{"formula": "AuSn/aluminum phosphide (110) Schottky contact", "xc": "ML-r²SCAN", "specific interfacial energy [J/m2]": 0.87}
{"formula": "(310)-oriented cubic Mo₃Fe₂SiC surface", "sg": "Fd3̄m, No. 227", "xc": "ML-r²SCAN", "surface energy σ [J/m2]": 2.77}
{"formula": "LaLuO3–BiAl0.25Sc0.75O3 heterointerface on a (001) Sr0.5Pb0.5Zr0.75Ti0.25O3 substrate", "xc": "an ML model of a dielectric-dependent hybrid + SOC", "remark": "this method failed a lab check", "conduction-band edge of BiAl₀.₂₅Sc₀.₇₅O₃ above that of LaLuO₃ [eV]": -2.90}
{"formula": "triclinic C₇H₁₂INO", "sg": "P1̄, No. 2", "case": "O vacancy", "xc": "ML-r2SCAN+rVV10 with HSE06 band edges", "remark": "further charges may be stable", "trap level E_t − E_v (0/1−) [eV]": 3.71}
{"formula": "Mn2Ru3Ga3", "sg": "Pmmm", "case": "(001) surface", "xc": "ML-RPBE", "CH₃ adsorption energy (RPBE) [eV]": 0.87}
{"formula": "(001)-oriented tetragonal Ba₂SrZn₃Ir₃B₆ surface", "sg": "I4̄m2, No. 119", "xc": "ML-r²SCAN", "surface energy σ [J/m2]": 0.62}
{"formula": "Fm-3m CaO(100) on Fm-3m Cs2ZrCl6(111)", "xc": "ML-r2SCAN+rVV10", "remark": "this method failed a lab check", "separation work [J/m2]": 0.26}
{"formula": "monolayer ZrNCl on Pb(100)", "xc": "ML-r2SCAN+rVV10", "unrelaxed W_sep [J/m2]": 0.28}
{"formula": "non-crystalline Si₀.₅₂B₀.₄₄Zn₀.₀₄O₁.₇₄", "xc": "ML-r2SCAN+rVV10", "remark": "a learned potential made the glass", "formation energy [eV/atom]": -2.76}
{"formula": "triclinic U₃VCo₃Ge₂O₁₈", "sg": "P1, No. 1", "xc": "ML-r2SCAN+U", "hole eff. mass [m0]": 10.7}
{"formula": "tetragonal TlAl₃P₄", "sg": "I4̄2m, No. 121", "xc": "ML-r2SCAN+rVV10", "isotopically pure average lattice thermal conductivity at 300 K (r2SCAN, BTE) [W/(m K)]": 18.8}
{"formula": "yttrium dicarbide/c-BN(110) Schottky contact", "xc": "ML-r2SCAN with HSE06 band edges", "remark": "this method failed a lab check", "n-type Schottky barrier [eV]": 2.17}
{"formula": "hexagonal HfS₂", "sg": "P6₃/mmc, No. 194", "case": "substitutional Al on the Hf site", "xc": "ML-r2SCAN+rVV10 with HSE06 band edges", "remark": "further charges may be stable", "trap level E_t − E_v (0/1−) [eV]": 0.33}
{"formula": "hexagonal W₃MoTe₂Se₆", "sg": "P6̄m2, No. 187", "xc": "ML-r2SCAN+rVV10", "remark": "without LO-TO splitting", "highest optical phonon frequency at Γ [cm⁻¹]": 324}
{"formula": "BaAg2Ir2N3Cl9", "sg": "P213", "case": "at 300 K", "xc": "ML-r²SCAN", "isotopically pure lattice thermal conductivity [W/(m K)]": 0.39}
{"formula": "Nb₃Pb on an a-Al₂O₃ substrate, with 4.5 interfacial O atoms per nm²", "xc": "ML-r²SCAN", "remark": "a learned potential made the glass; this method failed a lab check", "effective metal work function [eV]": 4.42}
{"formula": "FeSe", "sg": "P63/mmc", "case": "(10-10) surface", "xc": "ML-r²SCAN", "E_vac − E_F [eV]": 4.97}
{"formula": "(101̄1)-oriented trigonal SrV₂Bi₂ surface", "sg": "P3̄m1, No. 164", "case": "from the bulk band edges", "xc": "ML-HSE", "valence band maximum below the vacuum level [eV]": 3.73}
{"formula": "a-Ti₀.₆₇Co₀.₂₅P₀.₀₈", "xc": "ML-r²SCAN", "remark": "a learned potential made the glass; the modulus is about 15% above a fully relaxed glass's", "Young's modulus [GPa]": 118}
{"formula": "molybdenum monocarbide (101̄0)/RbLuS₂(101̄1) interface, lattice match 2", "xc": "ML-r2SCAN+rVV10", "remark": "this method failed a lab check", "separation work [J/m2]": 0.62}
{"formula": "monoclinic BaZn(PO₄)F", "sg": "P2₁/c, No. 14", "case": "F on the P site", "xc": "ML-r2SCAN with HSE06 band edges", "remark": "further charges may be stable", "trap level E_t − E_v (0/1−) [eV]": 2.86}
{"formula": "Pt₂Ge(101̄0)/silver(110) interface, lattice match 4", "xc": "ML-r2SCAN+rVV10", "remark": "this method failed a lab check", "separation work [J/m2]": 2.52}
{"formula": "rhombohedral PrW₆Se₈", "sg": "R3̄, No. 148", "xc": "ML-r²SCAN", "bulk modulus [GPa]": 86}
{"formula": "DyNiSb(110)/rubidium auride (110) interface", "xc": "ML-r2SCAN+rVV10", "remark": "this method failed a lab check", "separation work [J/m2]": 1.27}